Estimates for ideal, clean interfaces

surrogate r2SCAN+rVV10 predicts that C2/m HgCdO2(100) on Pnma GeS(100) has a work of separation of 0.65 J/m².